# Values estimated by a neural network for known or invented materials (not calculations)

* K0.5Na0.5TaO3/Ba0.5Pb0.5TiO3 on CaHfO3(001): an ML model of a dielectric-dependent hybrid + spin-orbit coupling (remark: this method failed a lab check) electron barrier from the first layer into the second -0.37 eV
* amorphous Se54Ag23S23: ML-r2SCAN+rVV10 (remark: a learned potential made the glass) density 5.10 g/cm³